Predictions of a model fitted to DFT for possibly hypothetical materials (not simulated directly):

Task: estimate the ML-r2SCAN meta-GGA result for ScMg$_2$ (No. 62).
Answer: resistivity–mean free path product (ρλ) 20 ×10⁻¹⁶ Ω m²

Q: What does ML-r2SCAN meta-GGA give for Yb2Pd2Ga3 (C2/m)?
A: The resistivity–mean free path product (ρλ) is 16 ×10⁻¹⁶ Ω m².